Mg2Pd6Si (P4_2/mnm, tetragonal) / ML-r²SCAN / reflectance at 633 nm 63.7 %
ZrSe (P63/mmc) / ML-r²SCAN / reflectance at 633 nm 52.9 %
Ge8PtTi4 (Pmm2, orthorhombic) / ML-r²SCAN / reflectance at 633 nm 55.7 %
CaCu6Si2 (P4/mmm) / ML-r²SCAN / reflectance at 633 nm 62.2 %